We used a machine-learned model to estimate what the named method would give for every value below; these are not calculations or measurements. Some random noise has been added.

Here the interfacial segregation energy for Bi substituting for Ge at the boundary between Ge(111) and a film of Ti₃Ir (remark: an idealized interface) is given by ML-estimated r²SCAN as -1.2 eV.
The predicted binding energy (positive if they attract) (between neutral defects) for the cadmium-titanium pair (Cd_{Ge}–Ti_{Ge}) in Ge, using ML-estimated HSE, is 0.2 eV.
What does ML-estimated HSE give for the binding energy (positive if they attract) (between neutral defects) of the hafnium interstitial neighboring a zinc monovacancy in ZnTe (F-43m, no. 216)? about 3.9 eV.
For a film of Pt(001) on rock salt-type KCl(110) with S impurities at 2.9e14 cm⁻² at the interface (remark: not checked against measurements), we find the ML-estimated r²SCAN relaxed separation work (lower of the values for leaving the impurity on the film or on the substrate) to be 0.1 J/m².
